This document contains no calculations or measurements, only machine-learned estimates of what each named method would give. Some random noise has been added.

ML-HSE06 puts the binding energy (energy released when two neutral defects form a neutral pair) for a pair of adjacent defects in litharge-type SnO comprising the Sc interstitial and one C atom in place of a host Sn atom at about 1.7 eV.
Density functional theory with ML-r2SCAN puts the segregation energy (dopant energy at the best interface site minus that inside the semiconductor) for one Bi atom in place of a host Si atom at the interface between amorphous Hf0.7Ga0.3O1.85 and SiGe3(001) (remark: an idealized interface; a learned potential made the glass) at -0.5 eV.
According to ML-r2SCAN, the minimum segregation energy (interface minus semiconductor interior, at the most favourable site) for As occupying one Ge site placed at the CuZn-on-Ge(001) interface (remark: an idealized interface) equals -0.93 eV.
Question: For the first-neighbour pair formed by Se at a site normally held by Ge and an interstitial Ag atom in germanium, what is the binding energy (cost of moving the two defects far apart, all species neutral) in ML-HSE06? Answer: 0.6 eV.
This section concerns the nearest-neighbour pair of P at a site normally held by O and the Mn_Ga substitutional defect in β-Ga2O3, whose neutral complex binding energy in ML-HSE06 is 0.1 eV.
As for the 1NN complex of a monovacancy with a substitutional Co atom in Ge (Fd-3m), the pair binding energy (neutral charge states, negative if unbound) with ML-HSE06 comes out at 1.6 eV.
Modelling the Cl_Si substitutional defect with one Na atom in an interstitial position as its nearest neighbour in Si (Fd-3m) with ML-HSE06, one finds that the neutral-pair binding energy is 1.43 eV.
If ML-r2SCAN+rVV10 is used for an overlayer of Pt(111) on fluorite-type CeO2(111) with 11.2 Si atoms per square nanometre at the buried interface (remark: this method failed a lab check: a work of adhesion's change between two substrates), the resulting interfacial work of separation is 2.0 J/m2.
For a system consisting of Mo(110) deposited over H at an areal density of 11.1 nm^-2 on Si-ended CoSi(111) (FeSi structure) (remark: this method has passed no lab check, and failed one on pairs that react), the ML-r2SCAN+rVV10 work of separation after relaxation is about 3.0 J/m2.
This section concerns the nearest-neighbour configuration of Bi at a site normally held by O and substitutional Li on the Ti site in anatase TiO2, whose pair stabilization energy (energy saved by combining two neutral defects into a neutral complex) in ML-HSE06 is 6.2 eV.
